Estimates, from a fitted model

Columns: ML-estimated band-gap energy [eV]; ML-estimated compression modulus [GPa]; ML-estimated melting point [K]; ML-estimated thermal conductivity [W m⁻¹ K⁻¹]; ML-estimated formation enthalpy per atom [eV/atom]
RbGaB₁₄: 1.69 159 2100 19 -0.14
MgBeGe2P4: 1.97 79 1400 20 -0.33
Cs₈Eu₃Zn₃Co₂Cl₂₄: 3.11 23.1 890 0.62 -2.1
SiSn₀.₀₂Sb₀.₉₈: 1.20 35.4 860 9 -0.01
InBi₂Se₄Cl: 1.12 39.3 1000 0.55 -0.54
Tm₂CoTe₂S₂O₁₄: 3.46 51 1100 1.7 -2.1
Na₆W₁₀Se₃₃: 1.23 24.8 930 1.6 -0.49
Ag₂.₆Sr₆Sn₄.₄O₁₆: 3.24 129 1800 2.1 -2.3
LaIrSe₃ [#62]: 0.69 90 1700 1.7 -1.2
MnSe₀.₇S₀.₃: 2.92 50 1600 2.7 -0.9
RbY₂AsS₇: 2.48 32.7 1200 1.1 -1.4
Cs₀.₁FNa₀.₉: 10.58 43.2 1100 4.8 -3.0
CsSbTe₆ [#14]: 0.79 14.6 720 0.44 -0.32
Cs₂AgBiCl₅.₈₈Br₀.₁₂: 2.73 27.1 800 0.38 -1.5
Sn0.96Ge0.04Te: 0.23 37.8 1000 2.3 -0.30
lutetium(III) selenide (Lu₂Se₃): 2.41 55 2000 3.1 -2.0
CrRuP₀.₀₄Sb₁.₉₆O₆: 1.24 102 1400 3.2 -1.6
BaHgGe₀.₀₁Sn₀.₉₉S₄: 2.80 30.6 1200 0.67 -1.0
Al₀.₄₅Zn₀.₄₆Sb₀.₅₄Te₀.₅₅: 1.72 49.9 1200 4.6 -0.41
KB₃P₂Se₁₀: 2.52 17.9 770 1.4 -0.36
EuAl2Co2Se6: 1.60 39.4 1300 1.4 -1.0
Ga₀.₇₉₆In₀.₂₀₄As₀.₁₁Sb₀.₈₉: 0.54 57 920 5.3 -0.21
Pb0.9Ba0.1F2: 5.54 56 1000 0.8 -2.5
Ba₀.₄Mg₀.₆Br₂: 6.04 21.7 880 0.69 -2.1